# Surrogate-model predictions for real and hypothetical materials (not first-principles results)

[ML-r²SCAN] Au2GeP2 [C2/m]: Young's modulus = 63 GPa
[ML-r²SCAN+rVV10] CaErIn3GaAu2 [R-3m]: Young's modulus = 74 GPa